Estimated by a model fitted to DFT

{"compound": "monoclinic hafnium oxide", "space_group": "P2₁/c, #14", "system": "pair made of Li in an interstitial position and Ag replacing Hf (Liᵢ–Ag(Hf))", "method": "ML-estimated HSE06", "binding energy (positive if they attract) (Ag_Hf(-1) + Li_i(+1) → Ag_Hf–Li_i(0)) [eV]": 0.95}